rhombohedral La₄Cu₂SnGe₃Rh₅(0001) in R3̄m, no. 166 / ML-DFT (r2SCAN) / surface formation energy: 1.11 J/m²
Al2Cd3Te4Se8 in C2/c / ML-DFT (r2SCAN) / ε_s: 16.0
Fe5Rh9NiSi5 in Pmn21, (010) surface / ML-RPBE / ΔE_OH* (RPBE): -0.06 eV
Sr2VO4Br in Pbcm / ML-DFT (r2SCAN) / effective mass of electrons: 6.7 m_e
tetragonal Ga₂₁SnGe₇As₁₅Pd₇ in I4̄2m, no. 121 / ML-DFT (r2SCAN) / shear modulus G: 37.5 GPa
orthorhombic Ga₂Sc₃Y₃Ge₆ in Cmcm, no. 63 / ML-DFT (r2SCAN) / bulk elastic modulus: 86 GPa
P42/mnm MoO2(100) on Fm-3m MgSe(100) / ML-r2SCAN+rVV10 (remark: this method failed a lab check) / work of separation: 0.50 J/m²
a-Si₀.₆₉Sc₀.₁₆Ti₀.₀₉Ta₀.₀₆O₁.₂₀₉N₀.₄₉₄ / an ML model of a learned potential / specific mass: 3.18 g/cc
cubic In₄Na₁₂K₄GeTe₁₂ in I23, no. 197, antisite In on the Ge sublattice (In_Ge), at the defect's most favorable μ limit / ML-r2SCAN with HSE06 band edges (remark: further charges may be stable) / E_form (E_F at midgap): 0.54 eV
orthorhombic Hf₂LuO₄N in Cmcm, no. 63, substitutional Rh impurity at the Hf site (Rh_Hf) / an ML model of the study of a defect (r2SCAN, against HSE06's band edges, with one trapped carrier's self-interaction removed) (remark: further charges may be stable) / formation energy of the defect with the Fermi level at mid-gap, under growth conditions that favour it: 3.36 eV
hexagonal titanium (Ti) in P6₃/mmc, no. 194, dilute Zn impurity / ML-DFT (r2SCAN) / enthalpy of solution from the pure element: -0.25 eV
MgF2 in P42/mnm, (110) surface / ML-r2SCAN+rVV10 / ionisation energy: 9.31 eV
orthorhombic FeTeBr in Pnnm, no. 58 / ML-r2SCAN+rVV10 / predicted electronic band gap: 0.65 eV
W solute in Ta at 800 K / ML-DFT (r2SCAN) / ΔG_seg at grain boundaries: -0.12 eV
CsSn5 in Pbam / ML-DFT-PBEsol / room-temperature resistivity: 48 μΩ cm
a-Ge₃₃Te₅₃Se₁₄ / ML-DFT (r2SCAN) (remark: a learned potential made the glass) / static relative permittivity ε_r: 22.2
Mg deposited on O-terminated diamond(110) / ML-DFT (r2SCAN) / energy per unit interface area: -2.46 J/m²
RbRhTe2 in P4/nmm, (113) surface / ML-r2SCAN+rVV10 / surface formation energy: 0.44 J/m²
trigonal W₂Si₃O₁₂ in P321, no. 150 / ML-DFT (r2SCAN) / shear modulus G: 45.2 GPa
trigonal BiMg₂B₃ in P3̄m1, no. 164 / ML-DFT (r2SCAN) / room-temperature resistivity: 13.6 μΩ cm
Ba4CuNi3F16 in Cmc21, (010) surface, from the bulk band edges / ML-hybrid DFT (HSE06) / ionisation energy: 7.84 eV
C49-TiSi2 on AlN(10-10) / ML-r2SCAN with HSE06 band edges (remark: this method failed a lab check) / Schottky barrier Φ_n: 2.31 eV
a-As₁₅Te₅S₈₀ / ML-r2SCAN+D3 (remark: a learned potential made the glass) / predicted E_g excluding tail states: 1.96 eV
ScAs deposited on Si(100), with segregated N / ML-r2SCAN with HSE06 band edges (remark: this method failed a lab check) / Schottky barrier Φ_n: 0.31 eV